Estimates for ideal, clean interfaces

When monoclinic NbTe$_{2}$ (10$\bar{1}$) on top of cubic Fe (110) is calculated with ML-estimated r2SCAN+rVV10, the work of separation per unit area is 1.78 J/m2.

When β-ThCl$_{4}$ (001) on top of cubic MgSe (100) is calculated with ML-estimated r2SCAN+rVV10, the work of separation per unit area is 0.5 J/m2.

When cubic FeRh (111) on top of cubic La (111) is calculated with ML-estimated r2SCAN+rVV10, the work of separation per unit area is 3.22 J/m2.

We ran ML-estimated r2SCAN+rVV10 on cubic YZn (110) on top of tetragonal SrCu$_{2}$O$_{2}$ (100) (remark: this method failed a lab check: work of separation) and found that its work of separation per unit area is 2.04 J/m2.

We ran ML-estimated r2SCAN+rVV10 on R-3m Y2C(10-14) on Pm-3m NdCd(110) and found that its work of separation per unit area is 1.71 J/m2.

We ran ML-estimated r2SCAN+rVV10 on hcp Os (10$\bar{1}$0) on top of rhombohedral Ba$_{2}$NF (0001) (remark: this method failed a lab check: work of separation) and found that its work of separation per unit area is 1.27 J/m2.

When hexagonal Zr$_{5}$Si$_{3}$ (0001) on top of cubic MgPd (111) is calculated with ML-estimated r2SCAN+rVV10, the work of separation per unit area is 3.9 J/m2.

When orthorhombic Ag$_{2}$SO$_{4}$ (011) on top of fluorite-type HgF$_{2}$ (110) is calculated with ML-estimated r2SCAN+rVV10, the work of separation per unit area is 0.94 J/m2.